Estimates, from a fitted model

For each compound: ML-estimated highest Raman-active frequency [cm⁻¹]; ML-estimated Debye temperature [kelvin]; ML-estimated temperature of fusion [K]
Sr4AlGa5Ge2P6 is 400 318 1400
Ca2ZnO2Cl2 (I4/mmm) is 550 383 1400
NiPO0.9S2.1 (C2/m, #12) is 860 254 1100
CdCu2N2 is 670 307 1000
AgTe2Br is 170 133 650
Ru7IrO15.84S0.16 is 770 525 1700
Li4HgP2 is 440 320 1100
NaAlFeAs2 is 370 249 1200
Sr3Y2Sb6Cl2O20 is 820 363 1700
C0.97B0.03 is 1500 1668 2100
Ba2MgMoSe6 is 330 201 1300
BaMnGa2Te5 is 250 170 1100
CsYF4 is 440 259 1200
Ga1.54P0.46Te0.15 is 330 264 810
PH4BrO4 is 3400 286 470
SrFe2CuI4Cl4 is 300 151 760
OsSb is 220 252 1800
KGdV4O12 (P21, #4) is 990 347 1300
SrHf(SiO3)3 is 1100 516 2000
KH9CSeN4 is 3700 273 480
NbSb12 is 200 208 860
dysprosium(III) selenide (Dy2Se3) is 210 235 1900
niobium monoselenide (NbSe) is 260 354 2000
O0.3Se0.7 is 580 169 510